Rough figures, taken from calculations and perturbed at random.

For diffusion of the Co_{Ti}-Va_{Ti} complex in C54 titanium disilicide (Fddd) (remark: The search reached its limit of time before it had tried every likely hop, so a lower path is likelier than usual), the max. E_TS over solute jumps expected from approximate r2SCAN meta-GGA is 3.63 eV.
The short answer is that the approximate r2SCAN+rVV10 with HSE06 band edges conduction band offset of the top layer with respect to the bottom layer for MoSeS/MoS₂ bilayer is -0.6 eV.
Question: For the in-film Se-on-Si substitution with 7 Ti and 2 Si neighbours at the a-Ti₀.₅₀Si₀.₅₀-on-Si contact (site 6, wide sample 3), what is the electron barrier height shift in approximate HSE06 + SOC? Answer: -0.04 eV.
The hole injection barrier that approximate r2SCAN with HSE06 band edges assigns to the ScNi₂Ga/InAlAs₂(001) metal-semiconductor junction (remark: this method failed its lab check) is about 0.57 eV.
The approximate r2SCAN meta-GGA data give the energy on the substitutional site in the first atomic layer of Si relative to the main interface site for substitutional Te on Ge or Si sites at the Si₀.₅Ge₀.₅/Si(110) interface (at a coverage of 1.19 × 10¹⁴ atoms cm⁻²) (remark: the alloy is an ordered stand-in) as about 0.14 eV.
Next is the potassium–hafnium complex (Kᵢ–Hf_{Si}) in α-quartz silica (P3₂21) (remark: the host may rearrange around Hf_Si–K_i(-1)), where approximate PBE0 puts the (+1/-1) charge transition level above the VBM at 6.27 eV.
The short answer is that the approximate r2SCAN meta-GGA interface segregation energy E_seg with respect to bulk Si for substitutional S on Ge or Si sites at the Si₀.₅Ge₀.₅/Si(001) interface (at a coverage of 0.84 × 10¹⁴ atoms cm⁻²) (remark: the alloy is an ordered stand-in) is about -0.01 eV.
We report the approximate HSE06 hybrid DFT energy at the As site in the second atomic layer of In₀.₅Al₀.₅As relative to the main interface site for the In₀.₅Al₀.₅As/In₀.₅Ga₀.₅As(001) heterostructure with an interfacial As atom replaced by S (at a coverage of 1.44 × 10¹⁴ atoms cm⁻²) as about 0.02 eV.
In approximate HSE06 + SOC, the electron barrier height shift associated with the Se_Si defect at film site 4 of Si/a-Ti₀.₅₀Si₀.₅₀ interface sample 6 (coordination environment: 6 Ti, 1 Si) is about -0.18 eV.
Approximate r2SCAN meta-GGA 3D migration barrier for Mg migration by the interstitial mechanism in SiGe (F-43m, ordered zinc-blende, charge +2): 1.04 eV.
In the approximate r2SCAN meta-GGA description of Co migration by the vacancy mechanism in Nb (Im-3m, bcc, on Nb's site, paired with a vacancy of Nb), the max. E_TS over solute jumps is 1.39 eV.
If approximate r2SCAN meta-GGA is used for Al- or Ga-site Si at the AlN-on-GaN(0001) interface (at a coverage of 2.85 × 10¹⁴ atoms cm⁻²), the resulting interfacial segregation energy relative to bulk AlN is about -0.5 eV.
System: Cl migration by the vacancy mechanism in La2O3 (P-3m1, hexagonal, on O's site, paired with a vacancy of O, charge +1) (remark: If the spin changes on the way, to 2 unpaired electrons, the barrier in r2SCAN could be as low as 2.40 eV; If the spin changes on the way, to 2 unpaired electrons, the barrier in HSE06 could be as low as 2.57 eV); functional: approximate r2SCAN meta-GGA; migration barrier in the (0 0 1) plane: 2.1 eV.
Approximate r2SCAN meta-GGA puts the interface segregation energy E_seg with respect to bulk Si for B substituting for Ge or Si at the Ge/Si(111) heterointerface (at a coverage of 1.95 × 10¹⁴ atoms cm⁻²) at -0.6 eV.
The value we adopt for the approximate r2SCAN+rVV10 with HSE06 band edges conduction band offset of the top layer with respect to the bottom layer of MoₓW₁₋ₓTe₂ (x = 0.75)/MgAl₂Se₄ bilayer is about -0.41 eV.
Using approximate r2SCAN+rVV10 with HSE06 band edges, we find that the valence band offset of the bottom layer with respect to the top layer for GaSe/HfNBr bilayer (remark: this method failed a lab check: barrier for holes) is about -0.43 eV.
